Surrogate-model predictions

Task: estimate the surrogate r2SCAN+rVV10 result for a film of W(100) [Im-3m] on Ag2ZnSiS4(010) [Pc] (remark: this method failed a lab check: work of separation).
Answer: work per unit area to separate the interface into two free surfaces 2.4 J m-2

Q: What does surrogate r2SCAN+rVV10 give for a film of Ta2Te3(20-1) [C2/m] on V2MoO8(010) [Cmm2] (remark: this method failed a lab check: work of separation)?
A: The work per unit area to separate the interface into two free surfaces is 0.4 J m-2.

Q: What does surrogate r2SCAN+rVV10 give for a film of In(110) [I4/mmm] on TiAl3(112) [I4/mmm]?
A: The work per unit area to separate the interface into two free surfaces is 1.6 J m-2.

Task: estimate the surrogate r2SCAN+rVV10 result for Fddd RuGa2(001) on Fm-3m Li2Te(111).
Answer: work per unit area to separate the interface into two free surfaces 0.9 J m-2

Q: What does surrogate r2SCAN+rVV10 give for La(111) deposited on MoB(112) (remark: this method has passed no lab check, and failed one on pairs that react)?
A: The reversible work per unit area to separate the interface into two free surfaces is 3.1 J m-2.

Task: estimate the surrogate r2SCAN+rVV10 result for a film of NiSb(0001) [P63/mmc] on Bi4O7(100) [P-1] (remark: this method failed a lab check: work of separation).
Answer: work per unit area to separate the interface into two free surfaces 1.9 J m-2

Q: What does surrogate r2SCAN+rVV10 give for a film of RuAl2(001) [Fddd] on InSe(0001) [P63/mmc]?
A: The work per unit area to separate the interface into two free surfaces is 0.6 J m-2.

Q: What does surrogate r2SCAN+rVV10 give for a film of Xe(110) [Fm-3m] on SnTe(110) [Fm-3m]?
A: The work per unit area to separate the interface into two free surfaces is 0.2 J m-2.

Q: What does surrogate r2SCAN+rVV10 give for a film of NbAs(103) [I41md] on RbErO2(10-14) [R-3m] (remark: this method failed a lab check: work of separation)?
A: The work per unit area to separate the interface into two free surfaces is 0.9 J m-2.

Q: What does surrogate r2SCAN+rVV10 give for P63/mmc Ru(10-11) on I4/mmm La2BiO2(101)?
A: The work per unit area to separate the interface into two free surfaces is 2.4 J m-2.

Task: estimate the surrogate r2SCAN+rVV10 result for a film of FeGa3(101) [P42/mnm] on ZrO2(100) [P42/nmc].
Answer: work per unit area to separate the interface into two free surfaces 1.2 J m-2

Q: What does surrogate r2SCAN+rVV10 give for P-3m1 Ti2O(0001) on Fm-3m ThN(100)?
A: The work per unit area to separate the interface into two free surfaces is 2.9 J m-2.